Rough figures, taken from calculations and perturbed at random

Within approximate hybrid DFT (HSE06), the B_Si–B_Si pair in 3C-silicon carbide (space group F-43m, cubic) is found to have a transition level ε(-1/-2) measured from the VBM of 1.67 eV.
Within approximate hybrid DFT (HSE06), the Ca_Ga–Zn_Ga pair in alpha-gallium nitride (remark: the host may rearrange around Ca_Ga–Zn_Ga(+1)) is found to have a binding energy (Fermi energy at the valence band edge, positive = bound) of 1.01 eV.
Within approximate hybrid DFT (HSE06), the Mg_Hf–Si_Hf pair in monoclinic hafnia (space group P21/c, monoclinic) (remark: some electrons of Mg_Hf–Si_Hf(-4) may be the host's own; Mg_Hf–Si_Hf(-4) may not be converged; some electrons of Si_Hf(-2) may be the host's own) is found to have a binding energy (Fermi energy at the conduction band edge, positive = bound) of -0.23 eV.
Within approximate hybrid DFT (HSE06), C on N's site next to Li on Al's site in wurtzite AlN (space group P63mc) (remark: C_N–Li_Al can rearrange into a lower defect) is found to have a transition level ε(-1/-2) measured from the VBM of 2.46 eV.